Machine-learning estimates, not calculations

[ML-HSE06] β-Si3N4, N_Si substitutional defect adjacent to an interstitial H atom: neutral-state association energy = 4.38 eV
[surrogate HSE06] SiC (F-43m), Sc substituting Si and migrating via a Si vacancy carrying total charge -2, 3C: migration enthalpy = 4.07 eV
[ML-estimated HSE06] wurtzite GaN (P63mc), Mn_Ga substitutional defect in the first coordination shell of one Cu atom in an interstitial position: binding energy evaluated at mid-gap = 1.06 eV
[estimated HSE06] β-Ga2O3 (C2/m), Be at an interstitial site adjacent to an interstitial Cr atom: binding energy (attraction positive) for Be_i(+2) + Cr_i(+1) → Be_i–Cr_i(+3) = -0.57 eV
[ML-estimated HSE06] diamond cubic Si, interstitial Cr next to interstitial Ni: binding energy (positive if they attract) (Fermi level at the valence band's top) = 0.22 eV
[surrogate HSE06] tetragonal SrTiO3, nearest-neighbour configuration of Ga at a site normally held by O and B occupying one Sr site (remark: shallow levels aren't counted): ε(+6/+4) − E_V = 1.61 eV
[surrogate HSE06] diamond, Be on C's site next to interstitial O: binding energy (positive if they attract) (between neutral defects) = 3.89 eV
[surrogate HSE06] hexagonal La2O3, Re_La substitution beside Ca in place of one La atom: pair binding energy at total charge +2 = 0.58 eV
[ML-HSE06] bixbyite In2O3, diffusing C interstitials [0]: energy barrier for diffusion (excluding formation) = 2.17 eV
[surrogate HSE06] HfZrO4 (Pc), Ge on Hf's site next to interstitial Na, an ordered alloy (remark: shallow levels aren't counted): transition level above valence band (+1/-1) = 4.06 eV
[surrogate r2SCAN] NiSi, Ba_Ni with a neighbouring V_Ni, orthorhombic: migration barrier = 2.6 eV
[ML-estimated HSE06] alpha-quartz SiO2 (P3221), K replacing a Si atom paired with a F atom at an interstitial site (remark: shallow levels aren't counted): +2/+1 transition level relative to the CBM (downward) = 7.43 eV
[ML-estimated HSE06] α-Al2O3, F_O-K_i complex (remark: shallow levels aren't counted): +2/0 level, VBM-referenced = 6.64 eV
[ML-r2SCAN] rhombohedral LaAlO3, Fe(i) [0]: migration barrier = 0.95 eV
[surrogate HSE06] polar orthorhombic HfO2, Se on O's site next to Ta on Hf's site (remark: shallow levels aren't counted): -2/-3 charge-state transition energy above the VBM = 5.24 eV
[ML-estimated HSE06] SiGe, ordered as zinc blende (the real alloy is random), H_i interstitial beside Sb at a Si site (remark: shallow levels aren't counted): +2/0 level relative to the VBM = 0.06 eV